{"compound": "Fm-3m TiN(100) on Pm-3m YB6(110)", "method": "ML-r²SCAN+rVV10", "remark": "this method failed a lab check", "work of separation [J m-2]": 2.02}
{"compound": "scandium arsenide (100) on top of actinium(111)", "method": "ML-r²SCAN+rVV10", "remark": "this method failed a lab check", "work of separation [J m-2]": 1.58}
{"compound": "cubic germanium telluride (100) on top of La₂TiO₅(001)", "method": "ML-r²SCAN+rVV10", "remark": "this method failed a lab check", "work of separation [J m-2]": 0.79}
{"compound": "δ-NbN(100) on top of molybdenum trioxide (100)", "method": "ML-r²SCAN+rVV10", "remark": "this method failed a lab check", "work of separation [J m-2]": 1.94}
{"compound": "Immm Na2PtO2(001) on F-43m CuI(110), fit 2", "method": "ML-r²SCAN+rVV10", "remark": "this method failed a lab check", "work of separation [J m-2]": 0.28}
{"compound": "FeNi(001) on top of BST50(110) [perovskite (100)]", "method": "ML-r²SCAN+rVV10", "remark": "this method failed a lab check", "work of separation [J m-2]": 2.56}
{"compound": "tetragonal molybdenum dioxide (101) on top of copper gallium telluride (103)", "method": "ML-r²SCAN+rVV10", "remark": "this method failed a lab check", "work of separation [J m-2]": 0.89}
{"compound": "yttrium nitride (100) on top of gallium(II) sulfide (0001)", "method": "ML-r²SCAN+rVV10", "remark": "this method failed a lab check", "work of separation [J m-2]": 0.45}
{"compound": "R-3m Bi2Te2S(0001) on P42/nmc Zn3P2(001)", "method": "ML-r²SCAN+rVV10", "remark": "this method failed a lab check", "work of separation [J m-2]": 0.43}
{"compound": "Pm-3m CsAu(110) on Amm2 BaTiO3(100)", "method": "ML-r²SCAN+rVV10", "remark": "this method failed a lab check", "work of separation [J m-2]": 0.82}
{"compound": "Fm-3m Ag(110) on I-42d ZnGeP2(110)", "method": "ML-r²SCAN+rVV10", "remark": "this method failed a lab check", "work of separation [J m-2]": 1.36}
{"compound": "P42/mnm MgF2(110) on P63mc CdSe(10-10)", "method": "ML-r²SCAN+rVV10", "remark": "this method failed a lab check", "work of separation [J m-2]": 0.41}